Estimates, from a fitted model

ML-estimated hardness of hexagonal MgB1.9Nb0.1 (P6/mmm) at 300 K: 19 GPa
ML-estimated Knoop hardness (orthorhombic Er1 Si4 V1 [Pbam]): 9 gigapascals
Key facts about Pd13Si4
• ML-estimated indentation hardness: 4.50 GPa
Hi all, just a reminder that the ML-estimated hardness H of Nb0.97Zr0.03Si0.93 is 24.7 GPa.
Actually the ML-estimated hardness of TmYbMoC3 is 11.3 gigapascals.
PtY0.75Ru0.25FeSi has an ML-estimated hardness that is 1000 HV.
Similarly, the ML-estimated hardness of Ag2 Eu3 Pd3 S10 Y2 is 3.21 gigapascals.